Machine-learning estimates, not calculations

compound  symmetry  system  method  remark  result
wurtzite BeO  -  nearest-neighbor pair of a Na_Be substitution and F on the O site  estimated HSE06  -  Fermi-level-dependent binding energy at mid-gap 1.65 eV
SiGe, ordered as zinc blende (the real alloy is random)  -  single Se atom replacing Ge as a nearest neighbour of a single N atom replacing Ge  estimated HSE06  -  stabilization energy of the pair in N_Ge(0) + Se_Ge(+1) → N_Ge–Se_Ge(+1) 1.28 eV
2H-WSe2  -  Cl on the Se site paired with interstitial Cu  ML-HSE06  -  binding energy when E_F lies at the conduction band's bottom 0.44 eV
rutile SnO2  -  Sr_Sn-Ni_i complex  ML-predicted HSE06  -  binding energy with pair and constituents neutral 4.82 eV
β-Ga2O3  C2/m  complex of a Na atom occupying a Ga site and substitutional Si on the Ga sublattice  ML-estimated HSE06  shallow levels aren't counted  transition level above valence band (0/-1) 1.11 eV
rock-salt MgO  -  nearest-neighbour pair of interstitial N and a single Y atom replacing Mg  surrogate HSE06  -  reaction energy gain for Y_Mg(+1) + N_i(+2) → Y_Mg–N_i(+3) -0.88 eV
h-BN  -  B_N substitution paired with Y substituting for B  ML-estimated HSE06  shallow levels aren't counted  +1/0 level relative to the VBM 2.19 eV
zinc-blende GaP  -  Cd_Ga-Li_i pair  estimated HSE06  -  energy lowering upon pairing, Cd_Ga(-1) + Li_i(+1) → Cd_Ga–Li_i(0) 0.52 eV
C  Fd-3m  Be_C-Be_C complex  ML-HSE06  -  binding energy for Be_C(0) + Be_C(+1) → Be_C–Be_C(+1) 4.34 eV
silicon  -  1NN complex of Ag occupying one Si site with Si at an interstitial site  ML-predicted HSE06  -  binding energy (positive if they attract) (Ag_Si(0) + Si_i(+1) → Ag_Si–Si_i(+1)) 3.14 eV
HfO2  P21/c  As substituting Hf and migrating via a Hf vacancy in the -3 charge state, monoclinic  estimated r2SCAN  -  migration barrier 3.64 eV
TiO2  I41/amd  Hf interstitial [+2], anatase  surrogate r2SCAN  -  energy barrier for diffusion (excluding formation) 1.69 eV
CuAu-I ordered InGaAs2  P-4m2  Y_Ga substitutional defect directly beside a single Fe atom replacing In, an ordered alloy  surrogate HSE06  -  fixed-charge binding energy (q = -1) 0.11 eV
ZrO2  P42/nmc  Au on interstitial sites in the +1 charge state, tetragonal  estimated HSE06  -  migration barrier 1.51 eV
bulk 2H-MoS2  -  substitutional Ti on the Mo site directly beside a single Si atom replacing Mo  ML-estimated HSE06  -  binding energy (positive if they attract) (Si_Mo(0) + Ti_Mo(-1) → Si_Mo–Ti_Mo(-1)) 0.33 eV
wurtzite GaN  P63mc  1NN complex of a single N interstitial with Y substituting for Ga  estimated HSE06  -  complex binding energy for total charge 0 0.32 eV